Machine-learning estimates, not calculations

Calculations on a cubic YP (100)/monoclinic TaAs2 (10-1) stack with estimated r2SCAN+rVV10 yield a work of separation of 0.83 J/m2.